Neither calculated nor measured, every value below is a machine-learned model's estimate of what the named method would find. Some random noise has been added.

In this work, the E$_{b}$ (neutral pair from neutral constituents, isolated defects minus complex) for Sn on Ge's site next to interstitial Fe in zinc-blende SiGe (F-43m, an ordered alloy) at the surrogate HSE06 level is -0.1 eV.
Method: surrogate HSE06; property: binding energy Eb for neutral pair from neutral constituents (positive if bound); structure: an iron-on-germanium substitution adjacent to a hafnium interstitial defect in zinc-blende SiGe (an ordered alloy); value: 2.5 eV.
The total vacancy-dopant binding energy obtained with surrogate HSE06 for a monovacancy with one P and two Se substituted in its first shell in α-germanium (remark: all defects neutral) is about 6.15 eV.
Evaluating the pairing energy for neutral pair from neutral constituents (energy released on pairing) for Cu on Ge's site next to Ni on Si's site in zinc-blende SiGe (F-43m, an ordered alloy) with surrogate HSE06 gives 0.1 eV.
Next is In on Si's site next to N on Ge's site in zinc-blende SiGe (F-43m, an ordered alloy), where surrogate HSE06 puts the complex binding energy (positive means attraction) for neutral defects at about 2.2 eV.
The surrogate HSE06 data give the binding energy (positive if they attract) (between neutral defects) for C on Si's site next to Hf on Si's site in diamond cubic Si (Fd-3m) as 1.57 eV.
For the binding energy of the complex (energy released on pairing) for neutral defects of Au on Si's site next to Ga on Si's site in diamond cubic Si (Fd-3m), surrogate HSE06 yields about 0.4 eV.
Turning to F on Ge's site next to W on Ge's site in zinc-blende SiGe (F-43m, an ordered alloy), the surrogate HSE06 pair binding energy (neutral defects, positive means attraction) amounts to about 1.2 eV.
Question: For the ZnBe3V complex in Si-I, what is the total association energy (energy released when the vacancy and all dopants come together, all species neutral) in surrogate HSE06? Answer: 6.4 eV.
Going by surrogate HSE06, the stepwise interstitial binding energy for diamond cubic Si (Fd-3m) containing a single B interstitial attached to the GeV cluster (remark: all defects neutral) should be 7.49 eV.
Note that the surrogate HSE06 pairing energy for neutral defects (energy cost of separating the pair) for Ba on Si's site next to interstitial Ta in zinc-blende SiGe (F-43m, an ordered alloy) is 2.4 eV.
Question: For As on Si's site next to interstitial Hf in zinc-blende SiGe (F-43m, an ordered alloy), what is the binding energy (neutral defects, positive means attraction) in surrogate HSE06? Answer: 0.3 eV.
Note on a pair made of a F interstitial and Li incorporated on the Ge sublattice in zinc-blende SiGe (ordered alloy structure): pair binding energy for neutral pair from neutral constituents (positive = bound) with surrogate HSE06 is 2.0 eV.
